Values estimated by a neural network for materials that may not exist

Formula	Space group	System	Theory	Workfunction [eV]
GdPd2Al3	P6/mmm	(11-21) surface	ML-r2SCAN	4.12